Estimated by a model fitted to DFT

We ran surrogate r2SCAN+rVV10 on MoC(112̄0) [P6̄m2] with a Pd₄Se(110) [P4̄2₁c] overlayer and found that its ideal work of separation (W_sep) is 3.9 J m-2.
When Pm-3n Mo3Ga(110) on Pnma SrGd2O4(001) is calculated with surrogate r2SCAN+rVV10 (remark: this method failed a lab check: work of separation), the ideal work of separation (W_sep) is 2 J m-2.
When P4/nmm BaHfN2(001) on P63/mmc SrCuAs(10-10) is calculated with surrogate r2SCAN+rVV10, the ideal work of separation (W_sep) is 1.3 J m-2.
We ran surrogate r2SCAN+rVV10 on Lu₂O₃(100) [Ia3̄] with a Ba₄As₂O(001) [I4/mmm] overlayer and found that its ideal work of separation (W_sep) is 1.5 J m-2.
When Sr₂SnS₄(010) [Ama2] with an ErAs(100) [Fm3̄m] overlayer is calculated with surrogate r2SCAN+rVV10 (remark: this method failed a lab check: work of separation), the ideal work of separation (W_sep) is 0.6 J m-2.
When Nb₄N₅(001) [I4/m] with a LaZn₅(112̄1) [P6/mmm] overlayer is calculated with surrogate r2SCAN+rVV10, the ideal work of separation (W_sep) is 2.2 J m-2.
We ran surrogate r2SCAN+rVV10 on P63/mmc Ti2GaN(0001) on P-3c1 Mg4Nb2O9(0001) (remark: this method failed a lab check: work of separation) and found that its ideal work of separation (W_sep) is 3 J m-2.
When HfTe₅(010) [Cmcm] with a TiAlN₂(001) [P4/mmm] [rock salt (100)] overlayer is calculated with surrogate r2SCAN+rVV10, the ideal work of separation (W_sep) is 1 J m-2.